These calculated values have been blurred a little, so none is exact

At the approximate HSE level, a hydrogen–fluorine defect pair (Hᵢ–F(O)) in α-quartz SiO₂ [P3₂21] shows a pairing energy for (F(O)-Hᵢ)[2−] formed from F(O)[1−] + Hᵢ[1−] (energy cost of separating the pair) of -0.78 eV.